Estimates from a network trained on simulations for real and hypothetical materials.

ML-r2SCAN meta-GGA run on CuSc2GeSi2 in Fmmm, orthorhombic finished: ΔEf = -0.64 eV atom⁻¹
ML-r²SCAN+rVV10 run on Pt2Ba4Se in R-3m, rhombohedral, (0001) surface finished: γ_surf = 0.34 J/m²
ML-r²SCAN+rVV10 run on OsK2COI5 in Pnma, orthorhombic finished: CBM effective mass = 5.6 m0
ML-r²SCAN+rVV10 run on SiC(111)B (F-43m)/orthorhombic KCuO2(010), coincidence cell 2 (remark: this method failed a lab check) finished: separation work = 1.52 J/m²
ML-r2SCAN meta-GGA run on amorphous silicon boron oxynitride (Si0.57B0.43O1.654N0.087) (remark: a learned potential made the glass) finished: static dielectric constant ε0 = 3.73
ML-HSE06 hybrid DFT run on Sn14Cu7Mn9LuO47 in Aea2, orthorhombic finished: predicted energy band gap = 1.46 eV
ML-HSE06 hybrid DFT run on (VO)3(AsO4)2·2H2O in P-1 finished: predicted energy band gap = 2.85 eV
ML-r²SCAN, quasi-harmonic to first order run on Hf5Ge3B in P63/mcm, hexagonal finished: direction-averaged linear expansion coefficient αL(300 K) computed with the r2SCAN functional = 8.0 ×10⁻⁶ K⁻¹